Estimates from a network trained on simulations for possibly hypothetical materials:

Compound & Symmetry & Case & Functional & Remark & Result \\
\hline
IrGe (001)/calcium magnesium nitride (0001) junction & - & - & ML-r2SCAN+rVV10 & this method failed a lab check & work of separation 1.63 J/m² \\
triclinic NiCs$_{2}$Te$_{2}$S & P1 & - & ML-HSE & - & estimated band gap 1.51 eV \\
triclinic Hg$_{3}$CdGe$_{2}$Te$_{6}$Se$_{2}$ & P$\bar{1}$ & - & ML-r2SCANh & - & formation energy -0.25 eV per atom \\
RbNdS$_{2}$ (0001) covered by silver (111) & - & - & ML-r2SCAN+rVV10 with HSE06 band edges & this method failed a lab check; 4f levels left out & electron barrier 2.84 eV \\
tetragonal Rh$_{21}$Ge$_{8}$ & I4$_{1}$/a & germanium–rhodium anti-site defect pair, charge: 0 & ML-r²SCAN & - & energy to exchange two nearby atoms 1.31 eV \\
tetragonal Au$_{2}$MgCa & P4/mmm & - & ML-r²SCAN & - & shear modulus 25.2 GPa \\
monoclinic InCuAs2Se3S2 & P21 & (100) surface & ML-r2SCAN+rVV10 & - & surface energy 0.26 J/m² \\
indium arsenide–magnesium telluride heterointerface, (110) orientation, at the in-plane lattice constant of GaSb & - & - & ML-HSE06 + spin-orbit coupling & this method failed a lab check & hole barrier from the first layer into the second 0.68 eV \\
orthorhombic As2 Eu1 S4 & Pnma & - & ML-r²SCAN & without LO-TO splitting & highest zone-center phonon frequency 391 cm⁻¹ \\
Mg2GeO4 & Pnma & (121) surface & ML-r2SCAN+rVV10 & - & surface energy 1.57 J/m² \\
In3LaAs4 & P-43m & neutral In vacancy, In-rich & ML-r2SCAN+rVV10 & - & formation energy 3.28 eV \\
amorphous Ge$_{52}$Se$_{48}$ (at.%) & - & - & ML-r2SCAN+rVV10 & a learned potential made the glass & Young's modulus 32.2 GPa \\